Machine-learning estimates, not calculations

Rh<sub>2</sub>O<sub>3</sub>(100)/MgO<sub>2</sub>H<sub>2</sub>(0001) was studied in surrogate r²SCAN+rVV10, where its work of separation equals 0.9 J/m².
Within surrogate r²SCAN+rVV10, Hf<sub>2</sub>S(10-10)/Cs(110) is found to have a work of separation of 0.65 J/m².
Cu<sub>3</sub>Al(100)/AlN(10-10) was studied in surrogate r²SCAN+rVV10 (remark: this method failed a lab check: work of separation), where its work of separation equals 2.28 J/m².
Within surrogate r²SCAN+rVV10, W<sub>2</sub>B(101) with a NiAl(110) overlayer (remark: this method has passed no lab check, and failed one on pairs that react) is found to have a work of separation of 4.01 J/m².
TiH<sub>2</sub>(101)/ZrB<sub>2</sub>(10-11) was studied in surrogate r²SCAN+rVV10, where its work of separation equals 2.66 J/m².
ThIr<sub>5</sub>(10-10)/cubic TaN(100) was studied in surrogate r²SCAN+rVV10, where its work of separation equals 4 J/m².
Within surrogate r²SCAN+rVV10, SrTl(110)/CaCN<sub>2</sub>(11-20) (remark: this method failed a lab check: work of separation) is found to have a work of separation of 1.1 J/m².
Within surrogate r²SCAN+rVV10, Cmcm YSi(001) on F-43m GaAs(110) (remark: this method failed a lab check: work of separation) is found to have a work of separation of 1.13 J/m².
Within surrogate r²SCAN+rVV10, TbMg(100)/ZrPtGe(001) is found to have a work of separation of 3.24 J/m².
Pd<sub>13</sub>Te<sub>3</sub>(100)/AgInO<sub>2</sub>(01-12) was studied in surrogate r²SCAN+rVV10 (remark: this method failed a lab check: work of separation), where its work of separation equals 1.48 J/m².
Within surrogate r²SCAN+rVV10, Ti<sub>3</sub>AlC<sub>2</sub>(0001)/Zr<sub>5</sub>Al<sub>3</sub>C(10-10) is found to have a work of separation of 3.6 J/m².
Within surrogate r²SCAN+rVV10, Fm-3m Rb2SnCl6(110) on Pnma Sr3SiO(100) is found to have a work of separation of 1.33 J/m².
P42/mnm RuO2(100) on Pm-3m TlBr(110) was studied in surrogate r²SCAN+rVV10 (remark: this method failed a lab check: work of separation), where its work of separation equals 0.59 J/m².
B<sub>6</sub>As(10-11)/CaCl<sub>2</sub>(010) was studied in surrogate r²SCAN+rVV10, where its work of separation equals 0.79 J/m².
LaZn<sub>5</sub>(11-21)/NbGe<sub>2</sub>(10-10) was studied in surrogate r²SCAN+rVV10, where its work of separation equals 2.55 J/m².
Ga(010) on TaN(11−20) (ε-TaN structure) was studied in surrogate r²SCAN+rVV10 (remark: this method has passed no lab check, and failed one on pairs that react), where its work of separation equals 1.44 J/m².
Within surrogate r²SCAN+rVV10, Zn(0001)/V<sub>3</sub>Si(100) is found to have a work of separation of 2.96 J/m².
Be<sub>2</sub>C(111)/PtS<sub>2</sub>(0001) was studied in surrogate r²SCAN+rVV10, where its work of separation equals 0.62 J/m².
Within surrogate r²SCAN+rVV10, Nb<sub>6</sub>C<sub>5</sub>(021)/tetragonal BaTiO<sub>3</sub>(110) (remark: this method failed a lab check: work of separation) is found to have a work of separation of 1.86 J/m².
Within surrogate r²SCAN+rVV10, MnAl(001)/Pt(110) is found to have a work of separation of 5.46 J/m².
Within surrogate r²SCAN+rVV10, rhombohedral BaTiO<sub>3</sub>(11-20)/KDyS<sub>2</sub>(10-14) is found to have a work of separation of 0.85 J/m².
Within surrogate r²SCAN+rVV10, FePd(001)/In(110) is found to have a work of separation of 2.7 J/m².
Within surrogate r²SCAN+rVV10, CuAl<sub>2</sub>(101)/MgTa<sub>2</sub>O<sub>6</sub>(100) (remark: this method failed a lab check: work of separation) is found to have a work of separation of 0.93 J/m².
MnPd(110)/Pd(111) was studied in surrogate r²SCAN+rVV10, where its work of separation equals 3.86 J/m².
TaN(11-20) [P-62m]/Pt<sub>3</sub>Si(110) was studied in surrogate r²SCAN+rVV10, where its work of separation equals 2.37 J/m².
P63/mmc Er(0001) on Fm-3m Al(110) was studied in surrogate r²SCAN+rVV10, where its work of separation equals 2.67 J/m².
Within surrogate r²SCAN+rVV10, BiSe<sub>2</sub>(10-1)/Rb<sub>2</sub>PtS<sub>2</sub>(011) is found to have a work of separation of 0.61 J/m².
Au(110)/Fe<sub>3</sub>Al<sub>2</sub>Si<sub>4</sub>(010) was studied in surrogate r²SCAN+rVV10, where its work of separation equals 3.01 J/m².
Within surrogate r²SCAN+rVV10, body-centered cubic W(111)/AgI(111)B (remark: this method failed a lab check: work of separation) is found to have a work of separation of 1.85 J/m².
HfSi(001)/SrZnO<sub>2</sub>(101) was studied in surrogate r²SCAN+rVV10 (remark: this method failed a lab check: work of separation), where its work of separation equals 1.57 J/m².
Within surrogate r²SCAN+rVV10, Pm-3m SmRh(110) on P3221 SiO2(10-11) (remark: this method failed a lab check: work of separation) is found to have a work of separation of 2.98 J/m².
Within surrogate r²SCAN+rVV10, Im-3m Li(110) on I4/mmm Mn3Ga(001) is found to have a work of separation of 1.95 J/m².